Estimates, from a fitted model

ML-estimated band gap [electron-volts]:
Mg2AlTe4Cu, 2.46
CdI2O4, 2.97
Ag3ZrS3.58Se0.42, 1.70
SbRhSe4, 0.91
Yb0.99Sn0.01Br3, 3.21
AsI5, 1.61
SiS2Cl12, 3.47
Be4Sb3, 0.66
Cs2ZnGe3O8, 5.00
Ca2CdN2, 1.47
AgGa0.76In0.24Se2, 1.64
rhombohedral CrFe(SbO3)2 (R3c), 1.77
HgGaSbS, 0.62
Co0.32Sb0.68O2, 1.83
Tl2In2SeO3, 1.94
As0.04In1.96HgS4, 1.88